Estimated by a model fitted to DFT

cubic Laves phase ZrW2(111)/cubic LaMg2(111) was studied in ML-estimated r2SCAN+rVV10, where its interface separation energy equals 3.44 J m⁻².

tetragonal NbPd3(101)/tetragonal Mo5Si3(100) was studied in ML-estimated r2SCAN+rVV10, where its interface separation energy equals 4.71 J m⁻².

P42/mnm RuO2(100) on Pnma SnSe(100) was studied in ML-estimated r2SCAN+rVV10 (remark: this method failed a lab check: work of separation), where its interface separation energy equals 0.93 J m⁻².

I-43d Y2C3(100) on Fm-3m Rh(100) was studied in ML-estimated r2SCAN+rVV10, where its interface separation energy equals 3.36 J m⁻².